Output of a DFT surrogate for real and hypothetical materials (not calculations)

Calculations on the (1 1 0) facet of O12 Sr3 Ta4 (#229) with ML-DFT-r2SCAN yield a surface energy of 1.4 J/m².
Calculations on a film of BaMg2P2(0001) [P-3m1] on AgInTe2(001) [I-42d] with ML-r²SCAN+rVV10 with HSE06 band edges yield a valence offset (film less substrate) of -0.3 eV.
With ML-r²SCAN+rVV10 with HSE06 band edges, we obtain for a holmium-on-mercury substitution in Cd1 Hg2 Mg1 Te4 (#121) (remark: further charges may be stable; 4f levels left out) a transition level above valence band (+1/0) of 1.1 eV.
With ML-DFT-r2SCAN, we obtain for Ag1 Au1 Ba1 (#44) a shear modulus of 18 GPa.
Calculations on dilute-limit As incorporation in Ir (#139) with ML-DFT-r2SCAN yield a heat of solution from its element of 1.7 eV.
With ML-r²SCAN+U, we obtain for Cd3 Ni3 O8 Pd1 (#160) (remark: without LO-TO splitting) a top optical phonon of 579 cm⁻¹.
Calculations on amorphous Ge11Te56Se33 with ML-r²SCAN+D3 (remark: a learned potential made the glass) yield a formation energy of 0.0 eV/atom.
With ML-r²SCAN+rVV10 with HSE06 band edges, we obtain for F on O's site in AsO2 (Pnma) (in the growth that favours it most) (remark: further charges may be stable) a formation energy with Fermi level in mid gap of 0.9 eV.
With ML-r²SCAN+rVV10, we obtain for Rh(111) on Cu2O(111) (cuprite structure) (remark: this method failed a lab check) a work of separation of 2.4 J/m².
Calculations on B8 Ba3 Ca1 O16 (#3) with ML-DFT-HSE06 yield a predicted band gap of 6.6 eV.
Calculations on non-crystalline Al31.1Sc15.3O21.4N32.1 with ML-r²SCAN+rVV10 (remark: a learned potential made the glass) yield a density of 3.3 g/cm³.
With ML-DD-RSH-CAM, we obtain for a selenium vacancy in Al2 Se3 Te1 Y1 (#12) (remark: further charges may be stable) a transition level above valence band (+1/0) of 1.0 eV.
Calculations on F-43m CuI(110) on Fd-3m Gd2Ti2O7(110) with ML-r²SCAN+rVV10 with HSE06 band edges (remark: 4f levels left out) yield a valence offset (film less substrate) of 2.6 eV.
With ML-DFT-r2SCAN, we obtain for Ag11 F9 O4 Ru1 (#12) a predicted band gap of 0.0 eV.
Calculations on a MgBe2N2(0001) [P-3m1]/ZnPtF6(11-20) [R-3] junction with ML-r²SCAN+rVV10 (remark: this method failed a lab check) yield a work of separation of 1.2 J/m².
Calculations on the (1 0 1) facet of Co1 Nb4 Ni1 (#97) with ML-DFT-PBEsol yield a work function of 4.1 eV.
Calculations on Li2 Na1 Pb1 (#225) with ML-DFT-r2SCAN yield a shear modulus of 14 GPa.
With ML-r²SCAN+rVV10, we obtain for the Sb(01-12)/single-layer BiOCl contact a unrelaxed work of separation of 0.3 J/m².
With ML-DFT-PBEsol, we obtain for Mg1 Ti2 (#194) a predicted band gap of 0.0 eV.
With ML-DFT-r2SCAN, we obtain for Ca5 H4 I2 O12 (#2) a mean lattice thermal conductivity with one isotope of each element at 300 K by the Boltzmann equation in r2SCAN of 2.1 W/(m K).
Calculations on non-crystalline Si24.1Al13.6O49.9N12.5 with ML-r²SCAN with HSE06's shift (remark: a learned potential made the glass; this method failed a lab check) yield a predicted Tauc gap of 5.8 eV.
With ML-r²SCAN+rVV10, we obtain for amorphous Ge41Sb49Te10 (remark: a learned potential made the glass) a Young's modulus of 41 GPa.
With ML-DFT-r2SCAN, we obtain for the (10-11) facet of Ni1 O1 Ta1 Ti1 (#186) a surface energy of 2.0 J/m².
With ML-DFT-HSE06, we obtain for Zr4Mo3 (P6/mmm) a predicted band gap of 0.0 eV.